ML-r2SCAN+rVV10 predicts that the Ru (0001)–monolayer WSSe (Se side down) interface has a unrelaxed work of separation of 1.27 J/m².

ML-r2SCAN+rVV10 predicts that monolayer WSSe (S side down) on Rh(111) has a unrelaxed work of separation of 1.43 J/m².

ML-r2SCAN+rVV10 gives the TiSe₂–monolayer Sb₂Te₃ interface a unrelaxed work of separation of 0.27 J/m².

ML-r2SCAN+rVV10 gives the NbS₂–monolayer ZrS₂ interface a unrelaxed work of separation of 0.26 J/m².